Estimates for ideal, clean interfaces

R32 Ni3Se2(01-12)/Fm-3m ScB12(110) junction by ML-r2SCAN+rVV10 => ideal work of separation (W_sep) 1.59 J m⁻²
P6/mmm NbAu2(10-10) on C2/c SrGa4O7(001) by ML-r2SCAN+rVV10 (remark: this method failed a lab check: work of separation) => ideal work of separation (W_sep) 2.84 J m⁻²
P6/mmm LaZn5(0001) on Fm-3m ScSe(100) by ML-r2SCAN+rVV10 => ideal work of separation (W_sep) 1.36 J m⁻²
Pnma IrSi(010) on Fm-3m Ag(110) by ML-r2SCAN+rVV10 => ideal work of separation (W_sep) 2.37 J m⁻²
K(110) on corundum-structured Ga2O3(11−20) by ML-r2SCAN+rVV10 (remark: this method failed a lab check: a work of adhesion's change between two substrates) => separation work 1.1 J m⁻²
Zn(0001) on MoN(10−11) by ML-r2SCAN+rVV10 (remark: this method has passed no lab check, and failed one on pairs that react) => separation work 2.16 J m⁻²
Pm-3m NbRh3(100)/Fm-3m KBr(110) junction by ML-r2SCAN+rVV10 (remark: this method failed a lab check: work of separation) => ideal work of separation (W_sep) 0.77 J m⁻²
P42/mnm TaO2(101) on Im-3m W(110) by ML-r2SCAN+rVV10 => ideal work of separation (W_sep) 3.67 J m⁻²
Cmcm HfTe5(010)/Pmn2_1 Cu2HgSiSe4(010) junction by ML-r2SCAN+rVV10 (remark: this method failed a lab check: work of separation) => ideal work of separation (W_sep) 0.25 J m⁻²
Pnnm NiSb2(010)/P6_3/mmc LiO(10-12) junction by ML-r2SCAN+rVV10 (remark: this method failed a lab check: work of separation) => ideal work of separation (W_sep) 0.91 J m⁻²
Pm-3m Ti3AlC(100)/I4/mcm Zr2Si(001) junction by ML-r2SCAN+rVV10 => ideal work of separation (W_sep) 3.8 J m⁻²
Fd-3m LiZn(111) on Pmmn Cu3Al(001) by ML-r2SCAN+rVV10 => ideal work of separation (W_sep) 1.91 J m⁻²